Values estimated by a neural network for known or invented materials (not first-principles results).

[ML-r2SCAN+rVV10] CdIn2GeP4 (Pmn2_1, orthorhombic): bulk modulus B = 73 GPa
[ML-r2SCAN] TiN2 (titanium nitride) (P6/mmm, hexagonal): electrical resistivity at 300 K = 39 μΩ cm
[ML-r2SCAN+rVV10] Ba3PN (P63/mmc): hole effective mass = 0.4 m₀
[ML-r2SCAN] amorphous 56ZnO·33SnO2·11CaO (remark: a learned potential made the glass): DC dielectric constant = 14
[ML-r2SCAN] NaAlSi2As4 (P4/mcc, tetragonal): predicted band gap = 0.5 eV
[ML-r2SCAN+rVV10, quasi-harmonic to first order] Mg2Ti(CN2)N2 (I-4m2, tetragonal): αV/3 at room temperature (r2SCAN) = 8 ×10⁻⁶ K⁻¹
[ML-r2SCAN] amorphous 43HfO2·32BaO·25ZrO2 (remark: a learned potential made the glass): DC dielectric constant = 17
[ML-r2SCAN] Na2Ra3HgAs2Se2 (P-3m1), neutral Se vacancy, Se-rich: defect formation energy = 4.7 eV
[ML-r2SCAN with HSE06 band edges] interface between WB2 and 6H-SiC(0001) (remark: this method failed a lab check): ΦBn = 0.7 eV
[ML-r2SCAN] interface between MgRh and InGaP2(110): interface energy per unit area = -0.2 J m⁻²
[ML-r2SCAN+rVV10] film of cubic Ca3SnO(100) on cubic Si(100), fit 2 (remark: this method failed a lab check): work of separation (WoS) = 1.8 J m⁻²
[ML-r2SCAN] CuAl2 on In2AsP(001): interface energy per unit area = 0.7 J m⁻²
[ML-PBE0] CaFe2O4-type SrY2O4 (remark: without LO-TO splitting): highest-frequency Γ mode without LO–TO splitting = 626 cm-1
[ML-r2SCAN] CuBe2BS4 (Pmc2_1, orthorhombic): electron effective mass = 0.6 m₀
[ML-r2SCAN+rVV10 with HSE06 band edges] Pm-3m NdHg(110) on Fm-3m LaP(100) (remark: this method failed a lab check; 4f levels left out): ΦBn = -0.5 eV
[ML-r2SCAN+rVV10 with HSE06 band edges] ordered K0.5Na1.5AgP (Pm, monoclinic), V_P (remark: further charges may be stable): (-/0) thermodynamic transition level above the valence band edge = 1.5 eV